## a-Hf₀.₄₁Zr₀.₄Al₀.₁₂Si₀.₀₇O₁.₉₄
ML-r²SCAN with HSE06's shift results
remark: a learned potential made the glass; this method failed a lab check
predicted optical gap E_opt from Tauc extrapolation: 5.33 eV

## Sc₂Lu₄BaO₁₂ (R3̄, No. 148), (213̄1) slab
ML-r2SCAN results
surface energy per unit area: 0.93 J/m2

## Ti₄Sc₂GeO₁₃ (Cm, No. 8), (112) slab
ML-RPBE results
ΔE_ads(OH) at the RPBE level: 1.36 eV

## LaPd3 on GaN(0001)
ML-r2SCAN results
interfacial energy per unit area (γ_int): 1.18 J/m2

## Pt₃PrH (P4mm, No. 99), (111) slab
ML-BEEF-vdW, on RPBE's structures results
adsorption energy ΔE_O calculated with the BEEF-vdW functional: 0.07 eV

## W₂MnO₆ (Pbcn, No. 60), (010) slab
an ML model of the study of adsorption in HSE06+D4 (starting from r²SCAN's structures) results
adsorption energy of sulfur from HSE06 with the D4 dispersion correction: -0.09 eV

## Bi₈InTe₉N₁₄ (R3̄m, No. 166)
ML-r2SCAN results
electron-phonon resistivity at 300 K: 113 micro-ohm cm

## BiI₃ (P3̄1m, No. 162), Mg dopant on a Bi site
ML-r²SCAN+rVV10 with HSE06 band edges results
remark: further charges may be stable
(0/-1) thermodynamic transition level above the valence band edge: 0.76 eV

## Tl₂GeBr₄ (I4/mmm, No. 139)
ML-r²SCAN+rVV10 results
electron effective mass m*: 0.230 m0

## Ag₂Ca₂Si (C2/c, No. 15)
ML-r2SCAN results
free-carrier plasma frequency: 2.07 eV

## CuAl2S4 (I-4)
ML-r2SCAN results
direction-averaged coefficient of linear thermal expansion (CLTE) at room temperature: 8.2 ppm/°C

## C₁₆H₁₆ClNO₂ (Cc, No. 9)
ML-r²SCAN+rVV10 results
heat of formation: -0.14 eV atom⁻¹